Estimates only: a machine-learned model predicted what each named method would give, and no value below is a calculation or measurement. Some random noise has been added.

Within ML-estimated HSE06, the binding energy (neutral pair relative to its separate neutral parts, positive if bound) for a complex of one Li atom in an interstitial position and Nb substituting for Si at nearest-neighbour separation in SiGe, ordered as zinc blende (the real alloy is random) comes to 0.6 eV.
At the ML-estimated r2SCAN level, the dopant segregation energy (positive if the dopant prefers the semiconductor interior to every interface site) for Zn on the Si sublattice at the TaNi2Ga/Si(110) interface (remark: an idealized interface) is -1.9 eV.
The segregation energy (dopant energy at the best interface site minus that inside the semiconductor) obtained with ML-estimated r2SCAN for an extra Cl atom between lattice sites at the buried interface of Ir2Si-covered Ge(001) (remark: an idealized interface) is -2.1 eV.
Applied to the Nb interstitial in the interfacial region of CoSi2/Si(111) (remark: an idealized interface), ML-estimated r2SCAN gives the segregation energy (final minus initial energy as the dopant leaves the semiconductor interior for the best interface site) as -2.2 eV.
Going by ML-estimated HSE06, the pairwise binding energy for a pair of adjacent defects in SiGe, ordered as zinc blende (the real alloy is random) comprising Cu occupying one Si site and the Cu_Si substitutional defect (remark: all defects neutral) should be 0.29 eV.
Within ML-estimated HSE06, the pair binding energy (neutral charge states, negative if unbound) for the first-neighbour pair formed by an extra C atom between lattice sites and a single P atom replacing S in zinc-blende ZnS comes to 2.6 eV.
For the Hf vacancy adjacent to Na on the Hf sublattice in HfZrO4 (Pc), the pair dissociation energy (energy needed to split the neutral pair into isolated neutral defects) expected from ML-estimated HSE06 is about 0.34 eV.
The ML-estimated r2SCAN value of the work of separation after relaxation for anti-anatase-type Mo2N(001) covered first with N at an areal density of 11.1 nm^-2 and then with Re(0001) (remark: not checked against measurements) is about 3.33 J/m2.
When the Cl interstitial adjacent to a vacancy on the O sublattice in fluorite CeO2 (remark: all defects neutral) is treated with ML-estimated HSE06, the pair binding energy is about 5.0 eV.
If ML-estimated HSE06 is used for a vacant site bordered by one Se and one C in substitutional positions in Ge (Fd-3m) (remark: all defects neutral), the resulting cumulative binding energy is about 2.44 eV.
If ML-estimated r2SCAN is used for B on the Si sublattice at the plane of contact between Ta5Si3 and Si(111) (remark: an idealized interface), the resulting interface segregation energy (referenced to the dopant inside the semiconductor, negative if the best interface site attracts it) is -0.45 eV.
The ML-estimated r2SCAN data give the work of separation (relaxed, with the impurity staying on whichever surface gives the lower energy) for an interface holding 9.5 atoms/nm² of B between Au(111) and α-MoB-type MoB(112) (remark: not checked against measurements) as 1.6 J/m².
The entry for a complex of one vacancy and one Bi on adjoining lattice sites in silicon with an interstitial Na atom attached (remark: all defects neutral) records the ML-estimated HSE06 interstitial trapping energy as about 2.2 eV.
Using ML-estimated HSE06, we find that the defect-pair binding energy for the 1NN complex of the Co-on-Si substitution with an extra C atom between lattice sites in SiGe, ordered as zinc blende (the real alloy is random) (remark: all defects neutral) is 1.8 eV.
With exchange and correlation described by ML-estimated HSE06, the interstitial binding energy (relative to the existing neutral cluster and a distant neutral interstitial, positive if bound) for F at an interstitial site held at a dopant-vacancy complex of composition N2V in silicon is about 2.8 eV.
For Pd(001) in contact with HfO2(111) (baddeleyite structure) across an interface containing O at 1/3 monolayer coverage (remark: not checked against measurements), the ML-estimated r2SCAN relaxed work of adhesion is about 0.8 J/m2.
At the ML-estimated HSE06 level, the pair stabilization energy (energy saved by combining two neutral defects into a neutral complex) for a defect pair in GeO2 (P3121) with the F-on-O substitution next to the Sr-on-Ge substitution is 5.3 eV.
